Compound  Space group  Functional  Remark  Highest-frequency Γ mode without LO–TO splitting [1/cm]
MnCrIn6O12 (manganese chromium indium oxide)  C2/c, No. 15  ML-DFT-r2SCAN  without LO-TO splitting  649
LaScSiO5  P-1, No. 2  ML-DFT-r2SCAN  without LO-TO splitting  954
BiSb3Se6  R3m, No. 160  ML-r2SCAN+rVV10  without LO-TO splitting  210
ZnTeAs2O8  P2/c, No. 13  ML-DFT-HSE06  without LO-TO splitting  937
BaCd2P2 (barium cadmium phosphide)  P-3m1, No. 164  ML-r2SCAN+rVV10  without LO-TO splitting  249
LiY(SO4)2  P21/m  ML-DFT-r2SCAN  without LO-TO splitting  1282
MnZnSiO4  Pnma  ML-DFT-r2SCAN  without LO-TO splitting  965
EuCl2 (europium(II) chloride)  P21/c, No. 14  ML-r2SCAN+rVV10  without LO-TO splitting  225
ZnF2  I41/amd  ML-DFT-r2SCAN  without LO-TO splitting  491
Na2Se2 (sodium diselenide)  P63/mmc, No. 194  ML-DFT-r2SCAN  without LO-TO splitting  248
ZrNb2O5 (zirconium niobium oxide)  C2/m, No. 12  ML-r2SCAN+rVV10  without LO-TO splitting  729
ZnSeS2  P21212  ML-r2SCAN+rVV10  without LO-TO splitting  403
Sr4Ta2O9  P-3c1  ML-DFT-HSE06  without LO-TO splitting  780
Y2SiO5  P21/c  ML-PBE0  without LO-TO splitting  1032
SrNb2O6 (strontium metaniobate)  C2/c, No. 15  ML-r2SCAN+U  without LO-TO splitting  867
ZnBe2Se3 (zinc beryllium selenide)  P31, No. 144  ML-r2SCAN+rVV10  without LO-TO splitting  553
P4S3 (phosphorus sesquisulfide)  R3m, No. 160  ML-r2SCAN+rVV10  without LO-TO splitting  556
Sc3SbO7  C2221, No. 20  ML-DFT-r2SCAN  without LO-TO splitting  857
ordered Mg0.4Cd0.2Hg0.4Te  Fm-3m, No. 225  ML-DFT-HSE06  without LO-TO splitting  207
Cd2MnSnO6 (cadmium manganese tin oxide)  R3, No. 146  ML-DFT-r2SCAN  without LO-TO splitting  665
NbAl4Ga2Sn6Rh2  P63/mmc  ML-DFT-r2SCAN  without LO-TO splitting  332
Ni2V3O8 (nickel vanadium oxide)  C2/m, No. 12  ML-r2SCAN+U  without LO-TO splitting  747
Ra2(SeO4)F2  I41/amd, No. 141  ML-DFT-r2SCAN  without LO-TO splitting  849
RbCdAs (rubidium cadmium arsenide)  P213, No. 198  ML-DFT-r2SCAN  without LO-TO splitting  187
MgTeO4  P21/c, No. 14  ML-DFT-HSE06  without LO-TO splitting  818
Sn3P4  Fdd2  ML-r2SCAN+rVV10  without LO-TO splitting  361
Ra5Nb4O15 (radium niobium oxide)  P-3m1, No. 164  ML-DFT-r2SCAN  without LO-TO splitting  832
C16H18O2  Fdd2, No. 43  ML-r2SCANh  without LO-TO splitting  3226
NaCd2AlSe4  I-42m  ML-r2SCAN+rVV10  without LO-TO splitting  362
ZnIn2Te2 (zinc indium telluride)  P1, No. 1  ML-r2SCAN+rVV10  without LO-TO splitting  177
Y-Zr-Fe compound YZrFe10  Pmmm, No. 47  ML-DFT-r2SCAN  without LO-TO splitting  335
Tl2PdF6 (thallium palladium fluoride)  Fm-3m, No. 225  ML-r2SCAN+U  without LO-TO splitting  581